Machine-learning estimates, not calculations

formula	functional	remark	work of separation [J/m²]
cubic TiRu (110) grown on hexagonal BaAgP (101̄0)	surrogate r2SCAN+rVV10	this method failed a lab check: work of separation	1.84
tetragonal HfSiS (001) grown on cubic Co₂MnSi (111)	surrogate r2SCAN+rVV10	-	1.71
Pbam Y4C5(100) on Fm-3m Pt(100)	surrogate r2SCAN+rVV10	-	3.28
P6/mmm VB2(10-11) on C2/m As2Te3(100)	surrogate r2SCAN+rVV10	this method failed a lab check: work of separation	0.63
cubic Rh₂P (111) grown on tetragonal K₂PdCl₄ (100)	surrogate r2SCAN+rVV10	this method failed a lab check: work of separation	0.54
monoclinic Sr₂Ru₃O₁₀ (101̄) grown on hexagonal WC (101̄0)	surrogate r2SCAN+rVV10	-	2.34
Ni(001) on NaCl(001) (rock salt structure)	surrogate r2SCAN+rVV10	this method failed a lab check: a work of adhesion's change between two substrates	0.56
P-3m1 TiTe2(0001) on P21/m TaS3(10-1)	surrogate r2SCAN+rVV10	-	0.22
orthorhombic IrSi (010) grown on tetragonal ZrO₂ (101)	surrogate r2SCAN+rVV10	this method failed a lab check: work of separation	1.93
P63/mmc TiSe(10-10) on Pm-3m CoGa(111)	surrogate r2SCAN+rVV10	-	2.16
tetragonal AgAlS₂ (101) grown on rhombohedral NaYS₂ (101̄4)	surrogate r2SCAN+rVV10	-	0.56
tetragonal TiGa₃ (001) grown on rhombohedral PdCoO₂ (011̄2)	surrogate r2SCAN+rVV10	-	2.89
orthorhombic NdScO₃ (001) grown on tetragonal CuInSe₂ (110)	surrogate r2SCAN+rVV10	-	1.16
Pnma Ru2Si(100) on P63/mmc ScTe(10-10)	surrogate r2SCAN+rVV10	-	2.18
cubic MgAu (100) grown on cubic CoSi (111)	surrogate r2SCAN+rVV10	-	2.99
Cmcm ScGe2(010) on I41md NbAs(001)	surrogate r2SCAN+rVV10	-	4.13
Re (0001)/V-terminated VB₂ (0001) stack	surrogate r2SCAN+rVV10	this method has passed no lab check, and failed one on pairs that react	5.79
hexagonal NbN (101̄0) grown on cubic NdB₆ (111)	surrogate r2SCAN+rVV10	-	1.76
rhombohedral MgPSe₃ (0001) grown on tetragonal Cu₂CdGeTe₄ (103)	surrogate r2SCAN+rVV10	-	0.19
Zn (0001)/Si-terminated Mo₅Si₃ (110) stack	surrogate r2SCAN+rVV10	this method has passed no lab check, and failed one on pairs that react	1.82
Au (001)/NbB (010) stack	surrogate r2SCAN+rVV10	this method has passed no lab check, and failed one on pairs that react	3.8
cubic ThP (100) grown on cubic CsPbF₃ (100)	surrogate r2SCAN+rVV10	this method failed a lab check: work of separation	1
rhombohedral Pt₃Te₄ (0001) grown on rhombohedral InSe (0001)	surrogate r2SCAN+rVV10	this method failed a lab check: work of separation	0.35
Pd(001) on Sb2O3(100) (valentinite structure)	surrogate r2SCAN+rVV10	this method failed a lab check: a work of adhesion's change between two substrates	0.93